Surrogate-model predictions

* film of Co2MnSi(111) [Fm-3m] on Rh2P(111) [Fm-3m]: estimated r2SCAN+rVV10 work of separation 4.2 J/m²
* Pm-3m FeRh(110) on Fm-3m TiN(100): estimated r2SCAN+rVV10 work of separation 2.6 J/m²
* film of Mo5Ge3(110) [I4/mcm] on Ta2N(11-2-1) [P-31m]: estimated r2SCAN+rVV10 work of separation 3.8 J/m²
* film of Ru(0001) [P6_3/mmc] on Ca2Pt3O8(0001) [R-3m]: estimated r2SCAN+rVV10 (remark: this method failed a lab check: work of separation) work of separation 0.8 J/m²
* film of ZrTe(10-10) [P-6m2] on BaSb2O6(10-12) [P-31m]: estimated r2SCAN+rVV10 (remark: this method failed a lab check: work of separation) work of separation 0.7 J/m²
* film of Ta(110) [Im-3m] on Ba2ZnBi2(011) [Ibam]: estimated r2SCAN+rVV10 (remark: this method failed a lab check: work of separation) work of separation 2 J/m²
* film of ScAl3(110) [Pm-3m] on NbN(10-10) [P-6m2]: estimated r2SCAN+rVV10 work of separation 2.8 J/m²
* film of BaTiO3(100) [P4mm] on Ba2ZrS4(101) [I4/mmm]: estimated r2SCAN+rVV10 work of separation 0.8 J/m²
* film of HoS(100) [Fm-3m] on AgAlS2(110) [I-42d]: estimated r2SCAN+rVV10 (remark: this method failed a lab check: work of separation) work of separation 1.1 J/m²
* film of TiRu(111) [Pm-3m] on MoC(11-20) [P-6m2]: estimated r2SCAN+rVV10 work of separation 4.4 J/m²
* film of GaS(0001) [P6_3/mmc] on K2PdCl6(111) [Fm-3m]: estimated r2SCAN+rVV10 work of separation 0.2 J/m²
* film of Mo5Si3(110) [I4/mcm] on K2PdCl6(110) [Fm-3m]: estimated r2SCAN+rVV10 (remark: this method failed a lab check: work of separation) work of separation 2.2 J/m²
* Cd(0001) in contact with Ti-terminated Ti2SnC(0001): estimated r2SCAN+rVV10 (remark: this method has passed no lab check, and failed one on pairs that react) work of separation 2.8 J/m²
* film of PtSi(011) [Pnma] on TiSb2(101) [I4/mcm]: estimated r2SCAN+rVV10 work of separation 1.7 J/m²
* film of Hf(0001) [P6_3/mmc] on Ba2ZnBi2(011) [Ibam]: estimated r2SCAN+rVV10 (remark: this method failed a lab check: work of separation) work of separation 1.8 J/m²
* film of C(100) [Fd-3m] on RbAlF4(001) [P4/mbm]: estimated r2SCAN+rVV10 work of separation 0.2 J/m²
* film of As(0001) [R-3m] on TiTc(111) [Pm-3m]: estimated r2SCAN+rVV10 work of separation 2.8 J/m²
* film of WC(10-10) [P-6m2] on AlGaAs2(100) [P-4m2] [zincblende (110)]: estimated r2SCAN+rVV10 (remark: this method failed a lab check: work of separation) work of separation 2 J/m²
* I41/amd YSi2(101) on Pmn21 Cu3AsS4(010): estimated r2SCAN+rVV10 (remark: this method failed a lab check: work of separation) work of separation 2.3 J/m²
* film of HoTl(100) [Pm-3m] on NaBr(100) [Fm-3m]: estimated r2SCAN+rVV10 (remark: this method failed a lab check: work of separation) work of separation 0.5 J/m²
* film of LaMg(110) [Pm-3m] on YbPd(111) [Pm-3m]: estimated r2SCAN+rVV10 work of separation 2.5 J/m²
* film of CuTe(001) [Pmmn] on Cd(10-11) [P6_3/mmc]: estimated r2SCAN+rVV10 work of separation 0.6 J/m²
* film of Nb4O5(101) [P4_2/nmc] on Ta(100) [Im-3m]: estimated r2SCAN+rVV10 work of separation 3.3 J/m²
* film of CuAl2(211) [I4/mcm] on BaMoO3(111) [Pm-3m]: estimated r2SCAN+rVV10 work of separation 2.4 J/m²